Neural-network predictions for known or invented materials:

We ran ML-r2SCAN+rVV10 on AcGdBr₆ [C2] (T = 300 K) and found that its lattice thermal conductivity without isotope scattering is 0.58 W m-1 K-1. We ran ML-r2SCAN+U on YCoAsO₆ [P3̄1c] (T = 300 K) and found that its lattice thermal conductivity without isotope scattering is 9.7 W m-1 K-1. When Ti7Ag2Bi14S36 [P21/m] (temperature: 300) is calculated with ML-r²SCAN, the average lattice thermal conductivity κL at room temperature without isotope scattering (Boltzmann transport equation, r2SCAN) is 0.72 W m-1 K-1. When B₂S₃ (boron sulfide) [P2/c] is calculated with ML-r²SCAN, the average lattice thermal conductivity κL at room temperature without isotope scattering (Boltzmann transport equation, r2SCAN) is 10.5 W m-1 K-1. We ran ML-r²SCAN on CdGeN2 [Pna21] and found that its average lattice thermal conductivity κL at room temperature without isotope scattering (Boltzmann transport equation, r2SCAN) is 27.0 W m-1 K-1. We ran ML-r²SCAN on Zn₃RuO₈ [P2₁/c] (T = 300 K) and found that its lattice thermal conductivity without isotope scattering is 4.0 W m-1 K-1. We ran ML-r2SCAN+rVV10 on CdCaMgSb₂ [Cmc2₁] (T = 300 K) and found that its lattice thermal conductivity without isotope scattering is 1.41 W m-1 K-1. We ran ML-r²SCAN on In₂TiO₅ (indium titanate) [Cmcm] (T = 300 K) and found that its lattice thermal conductivity without isotope scattering is 5.9 W m-1 K-1. We ran ML-r2SCAN+U on PdNi₃Tl₄O₁₄ [R3̄m] (T = 300 K) and found that its lattice thermal conductivity without isotope scattering is 5.3 W m-1 K-1. When GaScZnS₄ [R3m] is calculated with ML-r²SCAN, the average lattice thermal conductivity κL at room temperature without isotope scattering (Boltzmann transport equation, r2SCAN) is 9.4 W m-1 K-1. When AgLi₂K₃Br₆ [P4₃] (T = 300 K) is calculated with ML-r2SCAN+rVV10, the lattice thermal conductivity without isotope scattering is 0.44 W m-1 K-1. We ran ML-r2SCAN+rVV10 on Cu₂BaTe₂ [I4/mmm] and found that its average lattice thermal conductivity κL at room temperature without isotope scattering (Boltzmann transport equation, r2SCAN) is 0.78 W m-1 K-1. We ran ML-r2SCAN+U on TlScO3 [R3c] (at 300 K) and found that its lattice thermal conductivity without isotope scattering is 6.9 W m-1 K-1. We ran ML-r²SCAN on AlScCO [R3̄m] (temperature: 300) and found that its average lattice thermal conductivity κL at room temperature without isotope scattering (Boltzmann transport equation, r2SCAN) is 16.9 W m-1 K-1. We ran ML-r²SCAN on Ca₁₀P₆O₂₄Te [P3̄] (T = 300 K) and found that its lattice thermal conductivity without isotope scattering is 1.17 W m-1 K-1. We ran ML-r2SCAN+U on SnMnBa₂O₆ [Fm3̄m] (T = 300 K) and found that its lattice thermal conductivity without isotope scattering is 8.4 W m-1 K-1.